Surrogate-model predictions for materials that may not exist

crystal  symmetry  functional  hole effective mass mh* [m_0]
CaGe4S3  No. 63  ML-r²SCAN  0.205
RbK2Sc(PO4)2  No. 164  ML-r²SCAN  3.8
C15H14O5S  No. 2  ML-r²SCAN+rVV10  8.7
ZnIrSbS2  No. 29  ML-r²SCAN+rVV10  0.73
K2SnF6·H2O  No. 70  ML-r²SCAN  23.3
NaYZn2S4  No. 164  ML-r²SCAN+rVV10  1.06
BaLaCoNbO6  P1  ML-r²SCAN+U  6.0
Ag2Ca3F8  C2/m  ML-r²SCAN  17.2